At the ML-r²SCAN with HSE06 band edges level, the WRh₃/SiGe(001) interface (remark: this method failed a lab check) shows an n-type barrier height of 0.8 eV.